According to ML-HSE06 hybrid DFT, an arsenic-site vacancy (VAs) in Li7AsO2 (No. 227) (remark: further charges may be stable) has a donor level (+/0) above Ev of 2.37 eV.
According to ML-r2SCAN meta-GGA, Ba24Zr3TcO31F (P4mm) (remark: without LO-TO splitting) has a highest optical phonon frequency at Γ of 631 1/cm.
At the ML-r2SCAN meta-GGA level, the Zr2Cu/diamond(110) interface shows a specific interface energy γi of 2.68 J m-2.
According to ML-r2SCAN meta-GGA, the Zr4GaC2 (10-11) surface (No. 194) has a surface energy σ of 1.96 J m-2.
According to ML-r²SCAN+rVV10, Pmmn Cu3Al(100) on Cm AlGa3N4(010) [wurtzite (11-20)] (remark: this method failed a lab check) has a work of separation per unit area of 1.92 J m-2.
According to ML-r²SCAN+rVV10, InSnSb (P63mc) has a plasma frequency ωp of 5.45 eV.
According to an ML model of the study of a defect (r²SCAN, against HSE06's band edges), interstitial hydrogen (H_i) in DyZnAsO (No. 166) (remark: further charges may be stable) has a defect formation energy E_f (EF at midgap, most favorable chemical potentials) of 0.59 eV.
According to ML-r²SCAN+rVV10, Y10InIrSe4S4 (No. 139) has a predicted bandgap of 0.00 eV.
According to ML-HSE06 + spin-orbit coupling, the junction between GaAs1−xPx (x = 0.0625) and GaAs1−xPx (x = 0.4375) (substrate: GaAs(001)) (remark: this method failed a lab check) has a conduction band discontinuity ΔEc (positive if higher in GaAs0.5625P0.4375) of 0.22 eV.
According to ML-r2SCAN meta-GGA, the (01-18) surface of Pd6Au3In (R-3m) has a surface energy σ of 1.29 J m-2.
At the ML-HSE06 hybrid DFT level, amorphous Sb35Te26As10S29 (remark: a learned potential made the glass) shows a predicted gap without tail states of 1.63 eV.
At the ML-r2SCAN meta-GGA level, KTc(SeO4)2 (No. 148) shows a conduction-band effective mass of 6.5 m₀.
According to ML-HSE06 hybrid DFT, fluorine at the selenium position (FSe) in Mg2ZnSeS2 (No. 36) (remark: further charges may be stable) has an acceptor level (0/−) above Ev of 3.11 eV.
According to ML-r²SCAN+rVV10, the (310) surface of Y6Te12Pt5Rh (Pm-3m) has a surface energy σ of 0.70 J m-2.
According to ML-r2SCAN meta-GGA, Cu and Zn on each other's sites in CuZn2GaSe4 (I-42m) (charge: 0) has a formation energy of a close antisite pair of 0.22 eV.
At the ML model of a dielectric-dependent hybrid + spin-orbit coupling level, β-AlIn0.25Ga0.75O3/β-Al1.5In0.5O3 on β-Al0.5Ga1.5O3(001) (remark: this method failed a lab check) shows a conduction band discontinuity ΔEc (positive if higher in β-Al1.5In0.5O3) of 0.25 eV.
According to ML-HSE06 hybrid DFT, SrSiC (P2) has a predicted bandgap of 0.05 eV.
According to ML-r2SCAN meta-GGA, Y2Zr2O5Se2 (No. 139) has an incompressibility of 117 GPa.
At the ML-r2SCAN meta-GGA level, HfCuAuGa (F-43m) shows a plasma frequency ωp of 5.70 eV.
At the ML-r²SCAN+rVV10 level, C9H8FV3O (No. 2) shows a ΔHf of -0.39 eV per atom.
According to an ML model of a calculation of effective masses (r²SCAN on HSE06's structure, without spin-orbit coupling), Li2AgGeO3N (No. 40) has an average hole effective mass of 2.23 m₀.
At the ML-r²SCAN+rVV10 with HSE06 band edges level, the rock-salt LiF(100)/cubic BaSnO3(110) heterojunction shows a valence band discontinuity ΔEv (positive if higher in LiF) of -2.29 eV.
According to ML-r²SCAN+rVV10 with HSE06 band edges, the Al(100)/1L-ZrSe3 contact (remark: this method failed a lab check) has a Schottky barrier to the conduction band of 0.28 eV.
At the ML-r²SCAN with HSE06 band edges level, Sc on Mg's site in MgSc2O4 (Fd-3m) (remark: further charges may be stable) shows an acceptor level (0/−) above Ev of 5.61 eV.